Neural-network predictions for real and hypothetical materials (not simulated directly)

According to ML-r2SCAN+U+rVV10, CoTaTeO6 (space group P21212) has an average electron effective mass of 1.62 m_0.

At the ML-r2SCAN+U level, lanthanum(III) tungstate (space group #15) shows an average electron effective mass of 3.5 m_0.

According to ML-DFT-r2SCAN, Ba₇BeAs₈Cl₈O₁₆ (space group #2) has an average electron effective mass of 4.5 m_0.

At the ML-r2SCAN+rVV10 level, YGaSe₃ (space group #8) shows an average electron effective mass of 0.36 m_0.

According to ML-r2SCAN+U, Ba₃SrCo₄O₁₂ (space group #25) has an average electron effective mass of 17.2 m_0.

According to ML-DFT-r2SCAN, Be₂GaGe₂N₅ (space group #160) has an average electron effective mass of 0.268 m_0.

According to ML-DFT-r2SCAN, silver(I) fluorosulfate (space group #62) has an average electron effective mass of 0.57 m_0.

At the ML-DFT-r2SCAN level, K₂AgIrF₆ (space group #225) shows an average electron effective mass of 0.58 m_0.